* Zn4TeS3 (Pmn21): ML-r2SCAN ε_elec from r2SCAN 6.0
* CsGaTiO4 (Cm): ML-HSE06 high-frequency relative permittivity 2.9
* Na2CaPaF8 (C2/m): ML-r2SCAN ε_elec from r2SCAN 2.2
* SrCa4Ti3O11 (C2/m): ML-r2SCAN ε_elec from r2SCAN 4.8
* CdGa2SiAg2Se3S4 (Pm): ML-HSE06 high-frequency relative permittivity 5.8
* Bi2Ti2O5S2 (I4/mmm): ML-HSE06 high-frequency relative permittivity 7.8
* Au3TaTeS3 (R3m): ML-r2SCAN high-frequency relative permittivity 7.2
* CsCdAsO4 (Pna21): ML-HSE06 high-frequency relative permittivity 2.7
* Ba3Si6Se9N4 (P3): ML-r2SCAN high-frequency relative permittivity 4.8
* Ce(SH)2Cl (P21/m): ML-r2SCAN ε_elec from r2SCAN 4.4
* CaLa6Be2O12 (I4/mmm): ML-HSE06 high-frequency relative permittivity 4.2
* CaHgSe2 (P3m1): ML-r2SCAN ε_elec from r2SCAN 7.2
* CsPb2F5 (I4/mmm): ML-r2SCAN ε_elec from r2SCAN 3.0
* La6Be2FeSbS14 (P21): ML-r2SCAN and r2SCAN+rVV10 high-frequency relative permittivity 7.4
* CuZn2GaTe4 (I-42m): ML-HSE06 high-frequency relative permittivity 8
* SrY2MgO5 (P-3): ML-r2SCAN0 high-frequency relative permittivity 3.4
* AgAl3Sb2Se2 (P-4m2): ML-HSE06 high-frequency relative permittivity 7.7
* Ca4BiSbO8 (Cmmm): ML-HSE06 high-frequency relative permittivity 3.8
* Na2B4O7 (P-1): ML-PBEsol high-frequency relative permittivity 2.5
* In8SbP7 (F-43m): ML-r2SCAN ε_elec from r2SCAN 11
* CsVO3 (P21/c): ML-r2SCAN ε_elec from r2SCAN 3.0
* KGa2I3 (P-3m1): ML-HSE06, on the structure from r2SCAN+rVV10 high-frequency dielectric constant (HSE06) 5.2
* Li2KSb (F-43m): ML-r2SCAN high-frequency relative permittivity 6.7
* ScIn3Ti2Se10 (C2/m): ML-r2SCAN and r2SCAN+rVV10 high-frequency relative permittivity 12
* KBrF6 (R-3m): ML-HSE06 high-frequency relative permittivity 2.3
* InTeCl (P21/c): ML-HSE06 high-frequency relative permittivity 5.5
* Cs2AgAuF6 (P-42m): ML-HSE06 high-frequency relative permittivity 3.4
* Ra3WO6 (P21/c): ML-HSE06 high-frequency relative permittivity 4.0
* RaGd2O6 (P-31m): ML-r2SCAN high-frequency relative permittivity 3.7
* Th2VO3F6 (P-1): ML-HSE06 high-frequency relative permittivity 3.1
* Y4Mn2B2Mo3O22 (C2/c): ML-r2SCAN high-frequency relative permittivity 4.9
* ScNbNi2Sn2 (R3m): ML-r2SCAN ε_elec from r2SCAN 21